# Surrogate-model predictions for materials that may not exist

ML-r²SCAN+U gives Sr3Fe2TeO9 (01-11) (space group P-3m1) an ionization potential of 4.84 eV.